Rough figures, taken from calculations and perturbed at random

| Formula | Space group | System | Method | E_c − ε(2+/0) [eV] |
|---|---|---|---|---|
| monoclinic HfO2 | P2_1/c, No. 14 | S_O | approximate DFT-HSE06 | 3.82 |